Bi2O3 (Pccn), Eu on Bi's site, in the growth that favours it most | ML-r²SCAN with HSE06 band edges (remark: further charges may be stable) | formation energy with the Fermi level at midgap 1.17 eV